Estimates for ideal, clean interfaces

{"compound": "FeCo(110)/InGaO₃(0001) interface", "method": "ML-estimated r²SCAN+rVV10", "remark": "this method failed a lab check: work of separation", "work of separation W_sep [J m⁻²]": 2.19}